ML-r²SCAN+SOC gives monoclinic Ga$_3$SbAs$_2$ in Cc, no. 9 a spin-orbit-induced spin splitting in the conduction band of 0.0 meV.
ML-DFT (r2SCAN) predicts that Sr2AgSnP2 in P-6m2 has a Fermi-level density of states of 0.308 per eV per atom.
ML-DFT (r2SCAN) predicts that rhombohedral Cu$_4$TeS$_3$ in R$\bar{3}$m, no. 166 has a volume-normalised absorption cross-section of a small spherical particle in water over 700–1350 nm of 8.33 μm²/μm³.
ML-DFT (r2SCAN) predicts that YMn16Zn3Ag3Au9 in I-4m2 has an elastic constant C$_{11}$ of 156 GPa.
ML-DFT (r2SCAN) predicts that YPd2PtSi in I4mm has a longitudinal acoustic velocity of 4.76 km s⁻¹.
ML-r²SCAN with HSE06 band edges gives F at the O position (FO) in monoclinic Na$_2$PdP$_2$O$_7$ in C2/c, no. 15 (optimal growth conditions for forming the defect) (remark: further charges may be stable) a formation energy in the +1 charge state with the Fermi level at the valence band maximum of -0.19 eV.
ML-DFT (r2SCAN) predicts that tetragonal YZn$_2$CuRh$_2$Au$_4$ in P4/mmm, no. 123 has an elastic constant C$_{11}$ of 212 GPa.
ML-DFT (r2SCAN) predicts that tetragonal La-Al-Sn compound LaAlSn$_2$ in P4/mmm, no. 123 has an unscreened plasma energy of the conduction electrons of 6.12 eV.
ML-r²SCAN+SOC gives C15H14N2OTe in P-1 a VB spin-splitting coefficient α of 0.0000 eV Å.
ML-DFT (r2SCAN) predicts that hexagonal Ca-Cu-Zn compound CaCu$_3$Zn$_2$ in P6/mmm, no. 191 has an interband part of Im ε(ω) at a photon energy of 1.25 eV of 18.4.
ML-r²SCAN+rVV10 shifted to the HSE06 gap gives monoclinic Tl$_2$(C$_2$H$_2$O$_4$)(C$_2$O$_4$) in P2$_1$/c, no. 14 a n(589 nm) of 1.86.
ML-DFT (r2SCAN) gives cubic Mn-W-In compound Mn$_2$WIn in Fm$\bar{3}$m, no. 225 a log-log slope of magnetic moment versus volume of 0.80.